Machine-learning estimates, not calculations

## film of L12 ThRh₃(100) on zircon-type ZrSiO₄(110)
surrogate r2SCAN+rVV10 results
remark: this method failed a lab check: work of separation
ideal work of separation (W_sep): 1.07 J/m^2

## film of cubic TaC(100) on L21 Co₂FeAl(100)
surrogate r2SCAN+rVV10 results
ideal work of separation (W_sep): 3.16 J/m^2

## I4/mmm Pt2Si(101) on P42/mnm MoO2(001)
surrogate r2SCAN+rVV10 results
ideal work of separation (W_sep): 1.58 J/m^2

## film of CsCl-type HoHg(110) on orthorhombic Nb₃B₄(101)
surrogate r2SCAN+rVV10 results
ideal work of separation (W_sep): 3.2 J/m^2

## film of orthorhombic TiGe₂(010) on cubic LaMg₂(100)
surrogate r2SCAN+rVV10 results
ideal work of separation (W_sep): 2.45 J/m^2

## Re(0001) on Al-ended Ta2AlC(0001) (211 MAX structure)
surrogate r2SCAN+rVV10 results
remark: this method has passed no lab check, and failed one on pairs that react
separation work: 4.29 J/m^2

## film of trigonal NiTe₂(0001) on cubic TiIr₃(100)
surrogate r2SCAN+rVV10 results
ideal work of separation (W_sep): 2.72 J/m^2

## Fm-3m Cu(110) on Pnma Sr3SiO(001)
surrogate r2SCAN+rVV10 results
remark: this method failed a lab check: work of separation
ideal work of separation (W_sep): 1.52 J/m^2

## film of fcc Pd(111) on cubic V₃Si(100)
surrogate r2SCAN+rVV10 results
ideal work of separation (W_sep): 4.93 J/m^2

## film of rhombohedral B₆P(011̄2) on orthorhombic CaH₂(001)
surrogate r2SCAN+rVV10 results
ideal work of separation (W_sep): 2.34 J/m^2

## MoB(112)/Pt(001) interface
surrogate r2SCAN+rVV10 results
remark: this method has passed no lab check, and failed one on pairs that react
separation work: 4.59 J/m^2

## P6/mmm YSi2(11-20) on P4/mmm CuAu(110)
surrogate r2SCAN+rVV10 results
ideal work of separation (W_sep): 2.23 J/m^2

## film of cubic Fe(100) on tetragonal Ca₄Sb₂O(001)
surrogate r2SCAN+rVV10 results
remark: this method failed a lab check: work of separation
ideal work of separation (W_sep): 1.12 J/m^2

## CuPd(110) on Ta2O5(111) (B-type pentoxide structure)
surrogate r2SCAN+rVV10 results
remark: this method failed a lab check: a work of adhesion's change between two substrates
separation work: 1.09 J/m^2

## film of hexagonal Ta₃AlC₂(0001) on tetragonal Sm₂O₂Te(103)
surrogate r2SCAN+rVV10 results
remark: this method failed a lab check: work of separation
ideal work of separation (W_sep): 2.22 J/m^2

## film of hexagonal ZrNi₃(101̄0) on orthorhombic Ni₃B(001)
surrogate r2SCAN+rVV10 results
ideal work of separation (W_sep): 4.95 J/m^2